Surrogate-model predictions

Task: estimate the estimated r2SCAN+rVV10 result for Os(0001)/Zr-terminated orthorhombic perovskite-type CaZrO$_3$(010) (remark: this method failed a lab check: a work of adhesion's change between two substrates).
Answer: work of separation W$_{sep}$ 1.76 J/m²

Q: What does estimated r2SCAN+rVV10 give for LaOF(001) with a CuSe$_2$(101) overlayer (remark: this method failed a lab check: work of separation)?
A: The work of separation W$_{sep}$ is 0.62 J/m².

Q: What does estimated r2SCAN+rVV10 give for Tl2PtCl6(111) [Fm-3m] grown on CaF2(111) [Fm-3m]?
A: The work of separation W$_{sep}$ is 0.31 J/m².

Q: What does estimated r2SCAN+rVV10 give for cubic PbTiO$_3$(100) with a SrBi$_2$Ta$_2$O$_9$(100) overlayer?
A: The work of separation W$_{sep}$ is 1.63 J/m².

Q: What does estimated r2SCAN+rVV10 give for NbSb$_2$(10$\bar{1}$) with a tetragonal MoO$_2$(100) overlayer?
A: The work of separation W$_{sep}$ is 0.64 J/m².

Q: What does estimated r2SCAN+rVV10 give for CuAu(101)/scheelite-type HfGeO$_4$(001) (remark: this method failed a lab check: a work of adhesion's change between two substrates)?
A: The work of separation W$_{sep}$ is 0.75 J/m².

Task: estimate the estimated r2SCAN+rVV10 result for NiSi$_2$(110) with a Nb$_2$Se(100) overlayer.
Answer: work of separation W$_{sep}$ 1.93 J/m²

Task: estimate the estimated r2SCAN+rVV10 result for SrMg$_2$Bi$_2$(0001) with a ZnSe(110) overlayer.
Answer: work of separation W$_{sep}$ 0.63 J/m²

Q: What does estimated r2SCAN+rVV10 give for Fm-3m Pt(100) on P-3m1 MgI2(0001) (remark: this method failed a lab check: work of separation)?
A: The work of separation W$_{sep}$ is 0.59 J/m².

Q: What does estimated r2SCAN+rVV10 give for Mo$_3$Si(100) with a NbO(100) overlayer?
A: The work of separation W$_{sep}$ is 4.28 J/m².

Q: What does estimated r2SCAN+rVV10 give for TaN(10$\bar{1}$0) [P$\bar{6}$m2] with a Fe$_3$Al$_2$Si$_4$(001) overlayer?
A: The work of separation W$_{sep}$ is 2.56 J/m².

Task: estimate the estimated r2SCAN+rVV10 result for Fd-3m Bi2Ru2O7(110) on Fm-3m SrF2(110) (remark: this method failed a lab check: work of separation).
Answer: work of separation W$_{sep}$ 0.82 J/m²

Task: estimate the estimated r2SCAN+rVV10 result for Co$_2$B(110) with a TbHg(110) overlayer.
Answer: work of separation W$_{sep}$ 3.5 J/m²

Q: What does estimated r2SCAN+rVV10 give for RuAl(110)/andalusite-type Al$_2$SiO$_5$(101) (remark: this method failed a lab check: a work of adhesion's change between two substrates)?
A: The work of separation W$_{sep}$ is 1.03 J/m².

Task: estimate the estimated r2SCAN+rVV10 result for Pm-3m VTc(110) on F-43m InP(111)B (remark: this method failed a lab check: work of separation).
Answer: work of separation W$_{sep}$ 3.23 J/m²

Q: What does estimated r2SCAN+rVV10 give for cubic ZnS(100) with a LiF(100) overlayer?
A: The work of separation W$_{sep}$ is 0.41 J/m².

Task: estimate the estimated r2SCAN+rVV10 result for FeP$_2$(001) with a Ba$_3$SnO(110) overlayer (remark: this method failed a lab check: work of separation).
Answer: work of separation W$_{sep}$ 1.43 J/m²

Q: What does estimated r2SCAN+rVV10 give for Li(110) on Sr-ended SrVO3(001) (cubic perovskite structure) (remark: this method has passed no lab check, and failed one on pairs that react)?
A: The work of separation W$_{sep}$ is 0.9 J/m².

Q: What does estimated r2SCAN+rVV10 give for LaGaO$_3$(001) with a Na$_3$OCl(110) overlayer?
A: The work of separation W$_{sep}$ is 0.79 J/m².

Q: What does estimated r2SCAN+rVV10 give for Fe$_3$O$_4$(111) with a V$_2$GaC(0001) overlayer?
A: The work of separation W$_{sep}$ is 3.94 J/m².

Task: estimate the estimated r2SCAN+rVV10 result for Ti$_3$SiC$_2$(0001) with a NiS(11$\bar{2}$0) overlayer.
Answer: work of separation W$_{sep}$ 4.12 J/m²

Task: estimate the estimated r2SCAN+rVV10 result for AlF$_3$(10$\bar{1}$1) with a Li(111) overlayer (remark: this method failed a lab check: work of separation).
Answer: work of separation W$_{sep}$ 1.62 J/m²

Task: estimate the estimated r2SCAN+rVV10 result for RuB$_2$(110) with a Ru$_5$Si$_3$(110) overlayer.
Answer: work of separation W$_{sep}$ 4.49 J/m²

Q: What does estimated r2SCAN+rVV10 give for ZnSiAs$_2$(101) with an AgBr(110) overlayer?
A: The work of separation W$_{sep}$ is 0.77 J/m².

Task: estimate the estimated r2SCAN+rVV10 result for P63/mmc Ti2GaC(0001) on P21/c ZnAs2(100) (remark: this method failed a lab check: work of separation).
Answer: work of separation W$_{sep}$ 2.51 J/m²

Q: What does estimated r2SCAN+rVV10 give for LaSn$_3$(111) with a ZrN(100) overlayer?
A: The work of separation W$_{sep}$ is 1.36 J/m².

Q: What does estimated r2SCAN+rVV10 give for CuInSe$_2$(110) with an IrAs$_3$(110) overlayer?
A: The work of separation W$_{sep}$ is 1.24 J/m².

Q: What does estimated r2SCAN+rVV10 give for Cs$_2$SnCl$_6$(111) with an Al(111) overlayer (remark: this method failed a lab check: work of separation)?
A: The work of separation W$_{sep}$ is 0.78 J/m².

Task: estimate the estimated r2SCAN+rVV10 result for monoclinic HfZrO$_4$(10$\bar{2}$) [ferroelectric hafnia (210)] with an In(101) overlayer (remark: this method failed a lab check: work of separation).
Answer: work of separation W$_{sep}$ 0.82 J/m²

Q: What does estimated r2SCAN+rVV10 give for SrSi$_6$N$_8$(010) with a Cu(100) overlayer (remark: this method failed a lab check: work of separation)?
A: The work of separation W$_{sep}$ is 1.98 J/m².

Q: What does estimated r2SCAN+rVV10 give for ThTe(110) with a TaC(100) overlayer?
A: The work of separation W$_{sep}$ is 1.71 J/m².

Q: What does estimated r2SCAN+rVV10 give for NaCl(110) with a HoMg(100) overlayer (remark: this method failed a lab check: work of separation)?
A: The work of separation W$_{sep}$ is 0.71 J/m².